Formula & Space group & Method & Predicted energy band gap [eV] \\
\hline
Mn1 Ti5 & Amm2, orthorhombic & ML-HSE06 & 0.00 \\
As2 I1 O8 Pu1 & C2/m, monoclinic & ML-HSE06 & 1.99 \\